Values estimated by a neural network for known or invented materials:

Ca$_2$GdO$_6$As(1 1 0) surface (Cmc2$_1$), from the bulk band edges by ML-DFT-HSE06 → electron affinity 0.88 eV
MoIn$_4$Cr$_3$F$_{16}$(0 0 1) surface (P$\bar{1}$), from the bulk band edges by ML-r²SCAN+U → electron affinity 3.47 eV
Sr$_3$Ga$_3$Ge$_2$VO$_{14}$(10$\bar{1}$0) surface (P321), from the bulk band edges by ML-DFT-HSE06 → electron affinity 3.58 eV
PtY$_2$O$_2$(1 0 3) surface (I4/mmm), from the bulk band edges by ML-DFT-r2SCAN → electron affinity 2.72 eV